Machine-learning estimates, not calculations

ML-r2SCAN+rVV10 predicts that a SrNb4O6(001) (P4/mmm)/Cu2HgSiTe4(001) (I-42m) junction (remark: this method failed a lab check: work of separation) has a work of separation of 1.08 J m⁻².

ML-r2SCAN+rVV10 predicts that a ZnS(10-10) (P6_3mc)/SrNb2O6(011) (P2_1/c) junction has a work of separation of 0.78 J m⁻².

ML-r2SCAN+rVV10 gives a Dy(10-11) (P6_3/mmc)/BaHCl(001) (P4/nmm) junction (remark: this method failed a lab check: work of separation) a work of separation of 0.51 J m⁻².

ML-r2SCAN+rVV10 gives CuAu(101) on top of CaO(110) (remark: this method failed a lab check: a work of adhesion's change between two substrates) a work of separation of 1.51 J m⁻².

ML-r2SCAN+rVV10 gives Pm-3m YAg(100) on Fd-3m Ge(111) (remark: this method failed a lab check: work of separation) a work of separation of 2.85 J m⁻².

ML-r2SCAN+rVV10 predicts that a Pd(110) (Fm-3m)/LiI(100) (Fm-3m) junction (remark: this method failed a lab check: work of separation) has a work of separation of 1.07 J m⁻².

ML-r2SCAN+rVV10 predicts that a Co2MnSi(110) (Fm-3m)/SnO2(110) (P4_2/mnm) junction (remark: this method failed a lab check: work of separation) has a work of separation of 1.69 J m⁻².

ML-r2SCAN+rVV10 gives R-3m CuCrO2(1-102) on I-42d AgAlS2(101) a work of separation of 1.43 J m⁻².

ML-r2SCAN+rVV10 predicts that an InGaN2(010) (Pmc2_1) [wurtzite (10-10)]/Bi2O2Se(103) (I4/mmm) junction has a work of separation of 1.26 J m⁻².

ML-r2SCAN+rVV10 predicts that a Co2MnGa(100) (Fm-3m)/TiAl(001) (P4/mmm) junction has a work of separation of 6.05 J m⁻².

ML-r2SCAN+rVV10 gives a Cu6Sn5(001) (C2/c)/TiRe(110) (Pm-3m) junction a work of separation of 3.44 J m⁻².

ML-r2SCAN+rVV10 predicts that an Au(111) (Fm-3m)/InNbO4(110) (P2/c) junction (remark: this method failed a lab check: work of separation) has a work of separation of 0.79 J m⁻².

ML-r2SCAN+rVV10 gives a NbAs(101) (I4_1md)/MgRh2O4(110) (Fd-3m) junction (remark: this method failed a lab check: work of separation) a work of separation of 3.52 J m⁻².

ML-r2SCAN+rVV10 predicts that P63/mmc Re(10-11) on I41/amd SrCu2O2(100) (remark: this method failed a lab check: work of separation) has a work of separation of 2.2 J m⁻².

ML-r2SCAN+rVV10 gives a V3B4(001) (Immm)/HoRh(100) (Pm-3m) junction a work of separation of 4.64 J m⁻².

ML-r2SCAN+rVV10 gives a Li2CeP2(0001) (P-3m1)/HfO2(100) (Pca2_1) junction a work of separation of 0.98 J m⁻².